Surrogate-model predictions

At the surrogate HSE06 level, Mg on W's site next to interstitial K in 2H-WS2 (space group P63/mmc) shows an association energy (energy released on pairing) for (Mg_W-K_i)^{-} from Mg_W^{2-} + K_i^{+} of 1.17 eV.

According to ML-estimated HSE06, the C_i–Ca_In pair in zinc blende indium phosphide has an association energy (energy released on pairing) for (Ca_In-C_i)^{+} from Ca_In^{-} + C_i^{2+} of 1.16 eV.

At the ML-estimated HSE06 level, the Zn_Al–Nb_Al pair in wurtzite aluminum nitride (space group P63mc, #186) shows an association energy (energy released on pairing) for Fermi level in the middle of the gap of 1.19 eV.

According to surrogate HSE06, Mg on Cd's site next to N on Te's site in zinc-blende CdTe (space group F-43m) has an association energy (energy released on pairing) for neutral pair from neutral constituents of 0.32 eV.

At the surrogate HSE06 level, the Be_i–Si_Ga pair in alpha-gallium nitride shows an association energy (energy released on pairing) for Fermi level at the conduction band minimum of -0.2 eV.

According to surrogate HSE06, the C_i–Zn_Sc pair in cubic scandium oxide (space group Ia-3, #206) has an association energy (energy released on pairing) for (Zn_Sc-C_i)^{+} from Zn_Sc^{-} + C_i^{2+} of 1.95 eV.

According to surrogate HSE06, the N_O–Li_Be pair in wurtzite beryllium oxide (space group P63mc, #186) has an association energy (energy released on pairing) for (Li_Be-N_O)^{+} from Li_Be^{0} + N_O^{+} of 1.88 eV.

According to estimated HSE06, the Zr_Al–Sc_Al pair in α-alumina (space group R-3c, #167) has an association energy (energy released on pairing) for Fermi level at the conduction band minimum of 1.27 eV.

According to ML-predicted HSE06, Au on C's site next to P on C's site in 4H-SiC (space group P63mc) has an association energy (energy released on pairing) for (Au_C-P_C)^{-} from Au_C^{2-} + P_C^{+} of 0.85 eV.

At the ML-estimated HSE06 level, the Y_Si–S_N pair in beta-silicon nitride shows an association energy (energy released on pairing) for (S_N-Y_Si)^{0} from S_N^{+} + Y_Si^{-} of 0.93 eV.

According to ML-HSE06, the Mn_Ti–In_Ti pair in tetragonal strontium titanate (space group I4/mcm, #140) has an association energy (energy released on pairing) for neutral pair from neutral constituents of 0.47 eV.

At the surrogate HSE06 level, the Na_i–N_C pair in cubic diamond (carbon) shows an association energy (energy released on pairing) for (N_C-Na_i)^{0} from N_C^{-} + Na_i^{+} of 2.7 eV.